# Surrogate-model predictions for known or invented materials

Formula	Space group	Functional	Result
Tm<sub>2</sub>Ba<sub>4</sub>Te<sub>2</sub>S<sub>5</sub>(201) slab	P4/mbm, tetragonal	ML-DFT-r2SCAN	surface energy per unit area 0.55 J/m²
Fm-3m MgS(100)/P6<sub>3</sub>mc CdSe(0001)A interface	-	ML-r2SCAN+rVV10 with HSE06 band edges	VBM of MgS relative to CdSe -0.70 eV